Calculated results with some random noise added

With approximate HSE, we obtain for a nearest-neighbor Mg_Zr–Nb_Zr pair in m-zirconium oxide (remark: the host may rearrange around Mg_Zr–Nb_Zr(+1)) an Eb for Mg_Zr[0] + Nb_Zr[+] -> (Mg_Zr–Nb_Zr)[+] (energy cost of separating the pair) of -0.19 eV.
With approximate r²SCAN, we obtain for N hopping between interstitial positions in α-quartz germanium oxide (singly negative) a 3D migration barrier of 1.97 eV.